Surrogate-model predictions:

amorphous SiO₂/HfO₂ stack with an oxide layer whose cations are 50% molybdenum and 50% germanium by ML-DFT (r2SCAN) (remark: a learned potential made the glass; this method failed a lab check; the HfO2 is largely crystalline) -> shift in threshold voltage -0.181 V
amorphous SiO₂/HfO₂ stack with an oxide layer whose cations are 75% dysprosium and 25% lutetium by ML-DFT (r2SCAN) (remark: a learned potential made the glass; this method failed a lab check; the HfO2 is largely crystalline) -> shift in threshold voltage -0.346 V